Estimates, from a fitted model

For each compound: ML-estimated lattice constant a [Å]; ML-estimated incompressibility [GPa]
I4/mmm Ba2ZnO2Cu1.98Se0.4S1.6: 4.155 74
hexagonal Li₀.₆₇Sb₀.₃₃ (P6₃/mmc, no. 194): 5.277 29.3
cubic AgCs₂F₆Rb (Fm3̄m, no. 225): 8.86 29.7
tetragonal F₄FeTl (I4/mcm, no. 140): 6.82 37.8
tetragonal Ca₁.₉Ba₀.₁RuO₄ (I4₁/acd, no. 142): 8.04 134
tetragonal As₂MnO₄ (P4₂/mbc, no. 135): 9.11 44.9
tetragonal Ag₂GeMgSe₄ (I4̄2m, no. 121): 5.988 48.9
Fd-3m YMn2.06Zn12.23Si6.91Au0.8: 11.17 102
I4/mcm Ce10C5Cl4: 5.768 67
tetragonal CeGe₄Ir₉ (I4/mcm, no. 140): 7.71 235
cubic AlNi₂Ta₃ (Fd3̄m, no. 227): 7.23 216
P6522 Yb2Ni3Sn9: 7.43 79
R-3m Ag2NaCoF6: 6.128 50
tetragonal Sn₀.₈Ir₀.₂O₂ (P4₂/mnm, no. 136): 4.739 215
tetragonal Al₄Ce₃Cl (I4/mcm, no. 140): 8.10 64
hexagonal Rh₀.₁₇Mg₀.₈₃ (P6₃/mmc, no. 194): 8.77 58